Learned estimates of DFT results for real and hypothetical materials (not simulated directly)

Within ML-r2SCAN meta-GGA, the SrCdO2 (100) surface [#62] is found to have an IP of 4.8 eV.

Cu2SiS3 [#14] was studied in ML-r2SCAN and r2SCAN+rVV10, where its static dielectric constant equals 9.

Mo2Os4C3O6 [#10] was studied in ML-r2SCAN+rVV10, where its E_form equals -0.9 eV/atom.

a largely disordered RhPt electrode on a-HfO2 was studied in ML-r2SCAN meta-GGA (remark: a learned potential made the glass), where its unrelaxed work of separation equals 1.5 J m⁻².

Within ML-r2SCAN+rVV10 with HSE06 band edges, MgSiN2 (010) with a Cu (001) overlayer is found to have a ΦBn of 3.0 eV.

An As substitutional on O in Fe4GeO8 [#160] was studied in an ML model of the study of a defect (r2SCAN, against HSE06's band edges) (remark: further charges may be stable), where its defect formation energy at mid-gap under the most favorable growth conditions equals 3.2 eV.

amorphous magnesium silicon scandium oxide (Si/(Mg+Si+Sc) = 0.19, Sc/(Mg+Si+Sc) = 0.12) was studied in an ML model of a learned potential, where its ρ_mass equals 3.0 g/cc.

Within ML-r2SCAN meta-GGA, a dilute solid solution of arsenic in Mo is found to have a solution enthalpy referenced to the pure solute element of 0.5 eV.

Within ML-r2SCAN meta-GGA, a crystalline TaC electrode on a-HfSiO4 (remark: a learned potential made the glass) is found to have an unrelaxed work of separation of 1.3 J m⁻².

Within ML-r2SCAN+rVV10, P21/c XeF3(010) on Fm-3m NbN(100), fit 2 (remark: this method failed a lab check) is found to have an interface separation energy of 3.9 J m⁻².

amorphous Ga11Si4S85 was studied in ML-r2SCAN+D3 (remark: a learned potential made the glass), where its energy of formation equals -0.2 eV/atom.

Within ML-HSE06 hybrid DFT, N vacancy in GdAl7N8 [Cm] (remark: further charges may be stable) is found to have an E(+1/0) - E_VBM of 3.8 eV.

Within ML-r2SCAN+rVV10 on a learned potential's paths, C migration by the vacancy mechanism in C [P63/mmc] (path: the easiest) is found to have a migration barrier Em of 1.3 eV.

Within ML-HSE06 hybrid DFT, RaTiO3 [#160] (remark: without LO-TO splitting) is found to have a highest optical phonon frequency at Γ of 601 cm^-1.

Within ML-r2SCAN+U, Mn3VBrO3F13 [#14] is found to have an effective hole mass of 14 m_0.

Within ML-r2SCAN meta-GGA, a largely disordered PtY electrode on a-HfO2, with 4.5 O/nm² at the interface (remark: a learned potential made the glass; this method failed a lab check) is found to have an effective workfunction Φ_eff of 3.7 eV.

Within ML-HSE06 hybrid DFT, WTeI [#216] is found to have a predicted bandgap energy of 1.4 eV.

the InxGa1−xAs (x = 0.8125)/InxGa1−xAs (x = 0.375) heterojunction, strained to In0.9375Ga0.0625P (001) was studied in ML-HSE06 + spin-orbit coupling (remark: this method failed a lab check), where its valence-band edge of In0.8125Ga0.1875As above that of In0.375Ga0.625As equals 0.1 eV.

Within ML-HSE06 hybrid DFT, C9H18N4O5 [#4] is found to have a predicted bandgap energy of 5.9 eV.

a-Si0.7Ca0.3O1.7 on Si was studied in ML-r2SCAN with hybrid band edges (remark: a learned potential made the glass; this method failed a lab check), where its electron injection barrier equals 2.4 eV.

SiTeS4 [Cmc21] (at 300 K) was studied in ML-r2SCAN+rVV10, where its isotopically pure lattice thermal conductivity equals 2.3 W/m-K.

Within ML-r2SCAN with HSE06 band edges, a native Bi interstitial in Bi2O3 [#56] (remark: further charges may be stable) is found to have an E(0/−1) - E_VBM of 2.7 eV.

Within ML-HSE06 hybrid DFT, Rb3Hg2Cl7 [#212] is found to have a predicted bandgap energy of 1.9 eV.

Within ML-r2SCAN+rVV10, the AcSi2 (110) surface [#141] is found to have an E_vac − EF of 3.4 eV.